# A fitted model's guesses (not first-principles results)

Mn6NiRh (P4/mmm) by ML-DFT-r2SCAN → room-temperature resistivity 24.0 micro-ohm cm
Os7RuO16 (P42/mnm) by ML-PBEsol + SOC → room-temperature resistivity 19.6 micro-ohm cm